{"formula": "orthorhombic MnFeF5", "sg": "Cmcm, #63", "xc": "ML-r²SCAN+U", "remark": "without LO-TO splitting", "highest zone-center phonon frequency [cm⁻¹]": 590}
{"formula": "rhombohedral CsPaBr6", "sg": "R-3m, #166", "xc": "ML-r²SCAN+rVV10", "remark": "without LO-TO splitting", "highest zone-center phonon frequency [cm⁻¹]": 216}
{"formula": "tetragonal Cs2TlPdF6", "sg": "I4/mmm, #139", "xc": "ML-r²SCAN+U", "remark": "without LO-TO splitting", "highest zone-center phonon frequency [cm⁻¹]": 526}
{"formula": "C2H6N4LiO4P", "sg": "C2/c", "xc": "ML-r²SCAN+rVV10", "remark": "without LO-TO splitting", "highest zone-center phonon frequency [cm⁻¹]": 3608}
{"formula": "AlP3O9", "sg": "Cc", "xc": "ML-r²SCAN", "remark": "without LO-TO splitting", "highest zone-center phonon frequency [cm⁻¹]": 1328}
{"formula": "tetragonal Y7Pa6TeSe3", "sg": "P4/nmm, #129", "xc": "ML-r²SCAN+rVV10", "remark": "without LO-TO splitting", "highest zone-center phonon frequency [cm⁻¹]": 198}
{"formula": "orthorhombic Be2Cu3O5", "sg": "Cmmm, #65", "xc": "ML-r²SCAN", "remark": "without LO-TO splitting", "highest zone-center phonon frequency [cm⁻¹]": 865}
{"formula": "filled skutterudite ThRu4P12", "xc": "ML-r²SCAN", "remark": "without LO-TO splitting", "highest zone-center phonon frequency [cm⁻¹]": 438}
{"formula": "monoclinic KErP2S7", "sg": "P21/c, #14", "xc": "ML-r²SCANh", "remark": "without LO-TO splitting", "highest zone-center phonon frequency [cm⁻¹]": 649}
{"formula": "monoclinic AlVO(BO3)", "sg": "P21/c, #14", "xc": "ML-r²SCAN", "remark": "without LO-TO splitting", "highest zone-center phonon frequency [cm⁻¹]": 1280}
{"formula": "orthorhombic MgSiO3 (magnesium metasilicate)", "sg": "Pnma, #62", "xc": "ML-r²SCAN", "remark": "without LO-TO splitting", "highest zone-center phonon frequency [cm⁻¹]": 865}
{"formula": "monoclinic Sr3B6O11F2", "sg": "P21, #4", "xc": "ML-r²SCAN", "remark": "without LO-TO splitting", "highest zone-center phonon frequency [cm⁻¹]": 1429}
{"formula": "monoclinic MnGa2Co3C2O12", "sg": "P21/m, #11", "xc": "ML-r²SCAN+U", "remark": "without LO-TO splitting", "highest zone-center phonon frequency [cm⁻¹]": 1528}
{"formula": "orthorhombic Zr5CTe3", "sg": "Pmm2, #25", "xc": "ML-r²SCAN", "remark": "without LO-TO splitting", "highest zone-center phonon frequency [cm⁻¹]": 560}
{"formula": "NaAlSiO4", "sg": "P63", "xc": "ML-r²SCAN", "remark": "without LO-TO splitting", "highest zone-center phonon frequency [cm⁻¹]": 1111}
{"formula": "rhombohedral Mg2GaO2(BO3)", "sg": "R3m, #160", "xc": "ML-r²SCAN", "remark": "without LO-TO splitting", "highest zone-center phonon frequency [cm⁻¹]": 1305}
{"formula": "trigonal MnNi2PdN", "sg": "P3, #143", "xc": "ML-r²SCAN+rVV10", "remark": "without LO-TO splitting", "highest zone-center phonon frequency [cm⁻¹]": 625}
{"formula": "hexagonal K2RuI2Br4", "sg": "P63/m, #176", "xc": "ML-r²SCAN+rVV10", "remark": "without LO-TO splitting", "highest zone-center phonon frequency [cm⁻¹]": 237}
{"formula": "scheelite-type SrZnF4", "xc": "ML-r²SCAN", "remark": "without LO-TO splitting", "highest zone-center phonon frequency [cm⁻¹]": 466}
{"formula": "rhombohedral MnTlGeSbO6", "sg": "R-3, #148", "xc": "ML-r²SCAN", "remark": "without LO-TO splitting", "highest zone-center phonon frequency [cm⁻¹]": 740}
{"formula": "monoclinic PtPo7O16", "sg": "C2/c, #15", "xc": "ML-r²SCAN", "remark": "without LO-TO splitting", "highest zone-center phonon frequency [cm⁻¹]": 701}
{"formula": "Ba2MnWO6", "sg": "Fm-3m", "xc": "ML-r²SCAN+U", "remark": "without LO-TO splitting", "highest zone-center phonon frequency [cm⁻¹]": 811}
{"formula": "orthorhombic Mg2Sr3Se5", "sg": "Cmc21, #36", "xc": "ML-r²SCAN", "remark": "without LO-TO splitting", "highest zone-center phonon frequency [cm⁻¹]": 311}
{"formula": "tetragonal MgRhGa", "sg": "I4mm, #107", "xc": "ML-r²SCAN", "remark": "without LO-TO splitting", "highest zone-center phonon frequency [cm⁻¹]": 294}
{"formula": "monoclinic CdF2·H2O", "sg": "P21, #4", "xc": "ML-r²SCAN+rVV10", "remark": "without LO-TO splitting", "highest zone-center phonon frequency [cm⁻¹]": 3550}
{"formula": "rhombohedral OsPt3", "sg": "R-3m, #166", "xc": "ML-r²SCAN", "remark": "without LO-TO splitting", "highest zone-center phonon frequency [cm⁻¹]": 204}
{"formula": "hexagonal La2O2Se (lanthanum oxyselenide)", "sg": "P63/mmc, #194", "xc": "ML-r²SCAN", "remark": "without LO-TO splitting", "highest zone-center phonon frequency [cm⁻¹]": 437}
{"formula": "monoclinic LuO(OH) (lutetium oxyhydroxide)", "sg": "P21/m, #11", "xc": "ML-r²SCAN", "remark": "without LO-TO splitting", "highest zone-center phonon frequency [cm⁻¹]": 3775}
{"formula": "orthorhombic CaZn2S3", "sg": "Cmc21, #36", "xc": "ML-HSEsol", "remark": "without LO-TO splitting", "highest zone-center phonon frequency [cm⁻¹]": 347}
{"formula": "monoclinic NaEr3CoI3O5", "sg": "P21/m, #11", "xc": "ML-r²SCAN", "remark": "without LO-TO splitting", "highest zone-center phonon frequency [cm⁻¹]": 650}
{"formula": "triclinic RbSn2VF8", "sg": "P-1, #2", "xc": "ML-r²SCAN+U", "remark": "without LO-TO splitting", "highest zone-center phonon frequency [cm⁻¹]": 533}
{"formula": "tetragonal RbNdIOF", "sg": "P42nm, #102", "xc": "ML-r²SCAN", "remark": "without LO-TO splitting", "highest zone-center phonon frequency [cm⁻¹]": 500}